* BiNbO4(010) [Pnna] contacted by TiSi2(111) [Fddd]: ML-r2SCAN+rVV10 with HSE06 band edges (remark: this method failed a lab check) electron Schottky barrier 1.6 eV
* P42/mnm TaO2(100) on Fd-3m Si(111): ML-r2SCAN+rVV10 with HSE06 band edges (remark: this method failed a lab check) electron Schottky barrier 0.7 eV
* BaAu2P4(011) [Fddd] contacted by Au(111) [Fm-3m]: ML-r2SCAN+rVV10 with HSE06 band edges (remark: this method failed a lab check) electron Schottky barrier 0.5 eV
* C2/m TaSb2(001) on P-421m BaS3(001): ML-r2SCAN+rVV10 with HSE06 band edges (remark: this method failed a lab check) electron Schottky barrier 0.9 eV
* Fm-3m Co2MnSi(110) on P4mm PbTiO3(100): ML-r2SCAN+rVV10 with HSE06 band edges (remark: this method failed a lab check) electron Schottky barrier 0.7 eV
* MgS(100) [Fm-3m] contacted by MoO2(100) [P4_2/mnm]: ML-r2SCAN+rVV10 with HSE06 band edges (remark: this method failed a lab check) electron Schottky barrier 3.2 eV
* Im-3m Ta(110) on Pa-3 PtAs2(100): ML-r2SCAN+rVV10 with HSE06 band edges (remark: this method failed a lab check) electron Schottky barrier 0.3 eV
* LaBO3(100) [Pnma] contacted by PdCu3(110) [Pm-3m]: ML-r2SCAN+rVV10 with HSE06 band edges (remark: this method failed a lab check) electron Schottky barrier 3.0 eV
* Pm-3m LaSn3(110) on Cmc21 Zn2PN3(100): ML-r2SCAN+rVV10 with HSE06 band edges (remark: this method failed a lab check) electron Schottky barrier 2.0 eV
* Pm-3m ErMg(100) on P4/nmm LaCuOSe(102): ML-r2SCAN+rVV10 with HSE06 band edges (remark: this method failed a lab check; 4f levels left out) electron Schottky barrier 0.8 eV
* MgO(100) [Fm-3m] contacted by PtSi(011) [Pnma]: ML-r2SCAN+rVV10 with HSE06 band edges (remark: this method failed a lab check) electron Schottky barrier 2.9 eV
* Pm-3m Fe4N(100) on C2/c Y2GeO5(11-1): ML-r2SCAN+rVV10 with HSE06 band edges (remark: this method failed a lab check) electron Schottky barrier 1.6 eV
* Pm-3m CoGa(111) on Pm-3m Sr3BiN(110): ML-r2SCAN+rVV10 with HSE06 band edges (remark: this method failed a lab check) electron Schottky barrier 0.5 eV
* RbCl(110) [Fm-3m] contacted by MoO2(100) [P4_2/mnm]: ML-r2SCAN+rVV10 with HSE06 band edges (remark: this method failed a lab check) electron Schottky barrier 3.8 eV
* CaS(100) [Fm-3m] contacted by Nb2GaC(10-10) [P6_3/mmc]: ML-r2SCAN+rVV10 with HSE06 band edges (remark: this method failed a lab check) electron Schottky barrier 0.9 eV
* NaCl(100) [Fm-3m] contacted by CoSn2(100) [I4/mcm]: ML-r2SCAN+rVV10 with HSE06 band edges (remark: this method failed a lab check) electron Schottky barrier 3.1 eV
* Ba2TiSi2O8(100) [P4bm] contacted by HoAs(100) [Fm-3m]: ML-r2SCAN+rVV10 with HSE06 band edges (remark: this method failed a lab check; 4f levels left out) electron Schottky barrier 1.1 eV
* PdSe2(001) [Pbca] contacted by TaSi2(0001) [P6_422]: ML-r2SCAN+rVV10 with HSE06 band edges (remark: this method failed a lab check) electron Schottky barrier 0.3 eV
* TiO2(100) [P4_2/mnm] contacted by IrO2(110) [P4_2/mnm], coincidence cell 3: ML-r2SCAN+rVV10 with HSE06 band edges (remark: this method failed a lab check) electron Schottky barrier 1.3 eV
* Cs2HgO2(101) [I4/mmm] contacted by YPt2(100) [Fd-3m]: ML-r2SCAN+rVV10 with HSE06 band edges (remark: this method failed a lab check) electron Schottky barrier 0.3 eV
* CaF2(111) [Fm-3m] contacted by Nb2AlC(0001) [P6_3/mmc]: ML-r2SCAN+rVV10 with HSE06 band edges (remark: this method failed a lab check) electron Schottky barrier 2.6 eV
* Ga2O3(01-12) [R-3c] contacted by Ti3Al(0001) [P6_3/mmc]: ML-r2SCAN+rVV10 with HSE06 band edges (remark: this method failed a lab check) electron Schottky barrier 0.4 eV
* Fd-3m TiW(110) [bcc (110)] on Pnma Cd2GeAs4(001): ML-r2SCAN+rVV10 with HSE06 band edges (remark: this method failed a lab check) electron Schottky barrier 0.6 eV
* Fm-3m Pt(100) on F-43m GaP(110): ML-r2SCAN+rVV10 with HSE06 band edges (remark: this method failed a lab check) electron Schottky barrier 1.2 eV